Output of a DFT surrogate (not calculations):

With ML-r2SCAN+rVV10 with HSE06 band edges, we obtain for Pnma Ni2Si(100) on P-4m2 InGaAs2(001) [zincblende (100)] (remark: this method failed a lab check) an n-SBH of 0.17 eV.